Crystal  Functional  Remark  Young's modulus E [GPa]
amorphous Si89Ta11 oxide  ML-r2SCAN+rVV10  a learned potential made the glass  67
amorphous Si59B24Zr17 oxynitride with 23% N  ML-r2SCAN+rVV10  a learned potential made the glass  86
a-Si–C–O–H (8 at.% Si, 49 at.% C, 5 at.% O and 38 at.% H, 1.916 g/cc)  ML-r2SCAN+rVV10  a learned potential made the glass  93
a-Y₀.₄₇Ge₀.₄₃Zr₀.₁Ox  ML-r2SCAN+rVV10  a learned potential made the glass  101
a-Si₀.₅₂₂N₀.₄₇₈:H (33 at.% H, 2.561 g/cc)  ML-r2SCAN+rVV10  a learned potential made the glass  151
a-La₀.₄₁Ca₀.₃₅Hf₀.₂₄Ox  ML-r2SCAN+rVV10  a learned potential made the glass  85
a-Al₀.₅₈Te₀.₃Ti₀.₁₂Ox  ML-r2SCAN+rVV10  a learned potential made the glass  98
amorphous Si77B16Zr7 oxide  ML-r2SCAN+rVV10  a learned potential made the glass  57
a-Ba₀.₄₃B₀.₃₁La₀.₂₆Ox  ML-r2SCAN+rVV10  a learned potential made the glass  47.7
amorphous molybdenum-hydrogen (75 at.% Mo and 25 at.% H, 2.066 g/cc)  ML-r2SCAN+rVV10  a learned potential made the glass  179
a-AlTiOx (Al:Ti = 91:9)  ML-r2SCAN+rVV10  a learned potential made the glass  160
amorphous Bi–Ge–As alloy (89 at.% Bi, 3 at.% Ge and 8 at.% As)  ML-r2SCAN+rVV10  a learned potential made the glass  27.7
a-Ge–Sb–Se (46 at.% Ge, 19 at.% Sb and 35 at.% Se)  ML-r2SCAN+rVV10  a learned potential made the glass  36.9
amorphous Hf82Si11Ba7 oxynitride with 35% N  ML-r2SCAN+rVV10  a learned potential made the glass  139
amorphous Zr–Ti–Ni–Si alloy (46 at.% Zr, 23 at.% Ti, 9 at.% Ni and 22 at.% Si)  ML-r2SCAN  a learned potential made the glass; the modulus is about 15% above a fully relaxed glass's  111
amorphous Fe oxynitride with 51% N  ML-r2SCAN+rVV10  a learned potential made the glass  118